ML-r²SCAN and HSE06 gives monoclinic Cs4Mg3F10 (C2) a single-crystal elastic constant C33 of 62 GPa.
ML-r²SCAN+U gives SnFeCrO4 (Imma) a F_vib including zero-point energy at 100 K of 64 meV atom⁻¹.